Output of a DFT surrogate

compound; symmetry; case; theory; remark; transition level above valence band (+1/0) [eV]
GaTaO4; C2/m; interstitial H; ML-DD-RSH-CAM; further charges may be stable; 5.59